crystal; space group; case; theory; remark; result
Co1 Ni1 S3 Se1; P2_1; -; ML-r2SCAN, quasi-harmonic to first order; -; r²SCAN orientation-averaged coefficient of linear thermal expansion at room temperature 11.0 ppm/°C
Ge7 Hg1 S14 Sn6(2-1-13); R3; -; ML-r2SCAN+rVV10; -; surface formation energy 0.38 J/m²
Co1 Cu1 Sc2 Sn2; Pmc2_1; -; ML-DFT (r2SCAN); -; estimated E_gap 0.00 eV
ScCuAuSi3; I4/mmm; -; ML-DFT (r2SCAN); -; plasma frequency ωp 3.86 eV
BS (boron monosulfide); Cmcm; (010) slab; ML-DFT (r2SCAN); -; IP 5.60 eV
La2IrZn16; R3m; -; ML-DFT (r2SCAN); -; E_form -0.31 eV atom⁻¹
amorphous Mo64Ir36; -; -; ML-DFT (r2SCAN); "a learned potential made the glass; the modulus is about 15% above a fully relaxed glass's"; Young's modulus E 195 GPa
Ca2Zr7S16; R-3; Ca migration by the interstitial mechanism, charge: 2, path: the easiest; ML-r2SCAN on a learned potential's paths; -; activation barrier for hopping 1.42 eV
RhMg3In4; P-3m1; -; ML-DFT (r2SCAN); -; B0 61 GPa
Ag2 Mg1 S4 Sn1; I-4; magnesium vacancy defect; ML-r2SCAN with HSE06 band edges; further charges may be stable; (-/0) acceptor level above the valence band 0.65 eV
1L-PtTe2 supported on Au(100); -; -; ML-r2SCAN+rVV10; -; rigid work of separation 1.06 J/m²
BaSnMnTe4; P21/m; -; ML-hybrid DFT (HSE06); -; estimated E_gap 0.71 eV
Dy2YHf30Si5N32; P-4; -; ML-DFT (r2SCAN); 4f levels left out; estimated E_gap 0.00 eV
amorphous hafnium zirconium oxynitride (Zr/(Hf+Zr) = 0.06, N/(N+O) = 0.46); -; -; ML-r2SCAN with HSE06's shift; "a learned potential made the glass; this method failed a lab check"; estimated E_Tauc 3.25 eV
amorphous Se0.53Ge0.18As0.15Sb0.14; -; -; ML-r2SCAN+rVV10; a learned potential made the glass; formation energy per atom -0.12 eV atom⁻¹
a-SiO2/a-HfO2 interface with Al–Hg oxide interlayer (cation ratio 75:25); -; -; ML-DFT (r2SCAN); "a learned potential made the glass; this method failed a lab check; the HfO2 is largely crystalline"; threshold-voltage change (ΔVTH) -0.336 V
amorphous B0.81C0.11N0.08 (2.463 g/cm3); -; -; ML-r2SCAN+rVV10; a learned potential made the glass; Young's modulus E 364 GPa
TbTaO4 (terbium tantalate); C2/c; substitutional tungsten impurity at the tantalum site; ML-DD-RSH-CAM; "further charges may be stable; 4f levels left out"; (0/+) donor level above the valence band 4.24 eV
NiCu5Zn2; P4/mmm; -; ML-DFT (r2SCAN); -; plasma frequency ωp 7.29 eV
Ca3LaSb3; P213; -; ML-r2SCAN+rVV10; -; E_form -1.33 eV atom⁻¹
I3 Lu1 O9; P2_1/c; for T = 300 K; ML-DFT (r2SCAN); -; κL (isotopically pure) 1.36 W/(m·K)
amorphous aluminum silicon oxynitride (Si/(Al+Si) = 0.21, N/(N+O) = 0.08); -; -; ML-r2SCAN with HSE06's shift; "a learned potential made the glass; this method failed a lab check"; estimated E_Tauc 5.55 eV
junction between GaN and Mg0.1875Zn0.8125O, strained to ZnO (0001); -; -; ML-HSE06+SOC; this method failed a lab check; valence-band edge of GaN above that of Mg0.1875Zn0.8125O 0.14 eV
Cu2 Ge1 Mg1; I4_1/amd; neutral magnesium vacancy defect, magnesium chemical potential at its upper limit; ML-DFT (r2SCAN); -; energy of formation 0.80 eV
Ni4B3/CdTe(110); -; -; ML-DFT (r2SCAN); -; areal energy density of the interface 1.32 J/m²
Si1 W3(130); Cmcm; -; ML-RPBE; -; ΔE_H (RPBE) -0.75 eV
tetragonal Ti5Si4(001)/tetragonal Ta4N5(100); -; -; ML-r2SCAN+rVV10; this method failed a lab check; work per unit area to separate the interface into two free surfaces 3.25 J/m²
Nb7B2; I4/mmm; (103) surface; ML-DFT (PBEsol); -; surface formation energy 2.74 J/m²
Cu5 W2(151); Cmmm; -; ML-DFT (r2SCAN); -; surface formation energy 2.23 J/m²
N2 Pr1 Zn2; P-3m1; -; ML-DFT (r2SCAN); 4f levels left out; estimated E_gap 0.00 eV
amorphous Ge37Te53Se10; -; -; an ML model of a learned potential; -; density ρ 5.18 g/cc
As3 K3 Si2 Sn1 Te3; P2_1/c; -; ML-DFT (r2SCAN); -; electronic contribution to the dielectric constant 6.36